Neural-network predictions for real and hypothetical materials (not calculations):

We ran ML-r2SCAN+rVV10 on amorphous Al70Ti24La6 oxide (remark: a learned potential made the glass) and found that its density is 3.65 g/cm³.
When amorphous lanthanum aluminum scandium oxide (La0.42Al0.34Sc0.24O1.5) is calculated with ML-r2SCAN+rVV10 (remark: a learned potential made the glass), the density is 4.87 g/cm³.
When amorphous Si16Ge11Se73 is calculated with ML-r2SCAN+rVV10 (remark: a learned potential made the glass), the density is 3.70 g/cm³.
We ran ML-r2SCAN+rVV10 on amorphous silicon niobium titanium oxide (Nb/(Si+Nb+Ti) = 0.31, Ti/(Si+Nb+Ti) = 0.24) (remark: a learned potential made the glass) and found that its density is 3.19 g/cm³.
When amorphous La57Te35Si8 oxide is calculated with ML-r2SCAN+rVV10 (remark: a learned potential made the glass), the density is 5.71 g/cm³.
We ran ML-r2SCAN+rVV10 on amorphous bismuth boron aluminum germanium oxide (B/(Bi+B+Al+Ge) = 0.25, Al/(Bi+B+Al+Ge) = 0.11, Ge/(Bi+B+Al+Ge) = 0.04) (remark: a learned potential made the glass) and found that its density is 6.99 g/cm³.
We ran ML-r2SCAN+rVV10 on amorphous hafnium zirconium titanium magnesium oxide (Zr/(Hf+Zr+Ti+Mg) = 0.26, Ti/(Hf+Zr+Ti+Mg) = 0.21, Mg/(Hf+Zr+Ti+Mg) = 0.17) (remark: a learned potential made the glass) and found that its density is 6.46 g/cm³.
We ran ML-r2SCAN+rVV10 on amorphous Al53Ge17Ti15Si15 oxide (remark: a learned potential made the glass) and found that its density is 3.35 g/cm³.
We ran ML-r2SCAN+rVV10 on amorphous Sb35Si8Se57 (remark: a learned potential made the glass) and found that its density is 4.82 g/cm³.
When amorphous aluminum germanium hafnium oxide (Ge/(Al+Ge+Hf) = 0.24, Hf/(Al+Ge+Hf) = 0.07) is calculated with ML-r2SCAN+rVV10 (remark: a learned potential made the glass), the density is 4.15 g/cm³.
When amorphous Fe-Y-B alloy (30 at.% Y and 14 at.% B, balance Fe) is calculated with ML-r2SCAN (remark: a learned potential made the glass), the density is 5.81 g/cm³.
We ran ML-r2SCAN+rVV10 on amorphous Sn75Si25 oxide (remark: a learned potential made the glass) and found that its density is 5.44 g/cm³.